Machine-learning estimates, not calculations

Compound; Theory; Remark; Result
Fd-3m YNi2(100) on Fm-3m Rb2PtCl6(111); ML-estimated r2SCAN+rVV10; this method failed a lab check: work of separation; interface separation energy 2 J/m2
PdHg(111) [P4/mmm]/TiAl₃(101) [I4/mmm] stack; ML-estimated r2SCAN+rVV10; -; interface separation energy 3.38 J/m2
TiSi(001) [Pnma]/Mo(110) [Im3̄m] stack; ML-estimated r2SCAN+rVV10; -; interface separation energy 3.93 J/m2
ScAl₃(110) [Pm3̄m]/NbP(101) [I4₁md] stack; ML-estimated r2SCAN+rVV10; -; interface separation energy 2.63 J/m2
Fm-3m ZrC(100) on I4/m Ba2CaWO6(112); ML-estimated r2SCAN+rVV10; this method failed a lab check: work of separation; interface separation energy 1.38 J/m2
VTc(111) [Pm3̄m]/ZrTe(101̄0) [P6̄m2] stack; ML-estimated r2SCAN+rVV10; -; interface separation energy 2.27 J/m2
Ti₃AlN(100) [Pm3̄m]/Sn(100) [I4₁/amd] stack; ML-estimated r2SCAN+rVV10; -; interface separation energy 2.17 J/m2
R-3m MgAl2Se4(0001) on R-3m YOF(0001); ML-estimated r2SCAN+rVV10; -; interface separation energy 0.35 J/m2
Cmcm ZrSi(001) on P63/mmc Ru(10-10); ML-estimated r2SCAN+rVV10; -; interface separation energy 4.4 J/m2
Sr₄As₂O(101) [I4/mmm]/CdTe(100) [F4̄3m] stack; ML-estimated r2SCAN+rVV10; -; interface separation energy 0.86 J/m2
Ti₃AlC₂(0001) [P6₃/mmc]/SnF₃(111) [Fm3̄m] stack; ML-estimated r2SCAN+rVV10; this method failed a lab check: work of separation; interface separation energy 3.52 J/m2
Zr(0001) on YF3(001) (β-YF3 structure); ML-estimated r2SCAN+rVV10; this method failed a lab check: a work of adhesion's change between two substrates; work of interfacial separation per unit area 1.37 J/m2
ZrOS(110) [P2₁3]/BAs(110) [F4̄3m] stack; ML-estimated r2SCAN+rVV10; -; interface separation energy 1.11 J/m2
Fd-3m Si(100) on P42/nmc Zn3P2(001); ML-estimated r2SCAN+rVV10; -; interface separation energy 1.28 J/m2
Ta(110)/TiSi₂(001) (C54 structure); ML-estimated r2SCAN+rVV10; this method has passed no lab check, and failed one on pairs that react; work of interfacial separation per unit area 4.71 J/m2
Ni(111)/ReB₂(112̄0) (rhenium diboride structure); ML-estimated r2SCAN+rVV10; this method has passed no lab check, and failed one on pairs that react; work of interfacial separation per unit area 4.77 J/m2
Ba₃P₁₄(010) [P2₁/c]/KBr(100) [Fm3̄m] stack; ML-estimated r2SCAN+rVV10; -; interface separation energy 0.2 J/m2
NbRu(111) [P4/mmm]/Zn(0001) [P6₃/mmc] stack; ML-estimated r2SCAN+rVV10; -; interface separation energy 3.49 J/m2
P4/mbm Hf3Si2(111) on C2/m CuAl(10-1); ML-estimated r2SCAN+rVV10; -; interface separation energy 3.21 J/m2
Zn(0001) [P6₃/mmc]/Co₂Si(101) [Pnma] stack; ML-estimated r2SCAN+rVV10; -; interface separation energy 3.13 J/m2
TaO₂(101) [P4₂/mnm]/Na(111) [Im3̄m] stack; ML-estimated r2SCAN+rVV10; -; interface separation energy 0.9 J/m2
Fe₂B(101) [I4/mcm]/YSi(010) [Cmcm] stack; ML-estimated r2SCAN+rVV10; -; interface separation energy 2.73 J/m2
TaN(101̄1) [P6̄2m]/LaZn(110) [Pm3̄m] stack; ML-estimated r2SCAN+rVV10; -; interface separation energy 2.71 J/m2
Ag(001) on CaO(110) (rock salt structure); ML-estimated r2SCAN+rVV10; this method failed a lab check: a work of adhesion's change between two substrates; work of interfacial separation per unit area 1.21 J/m2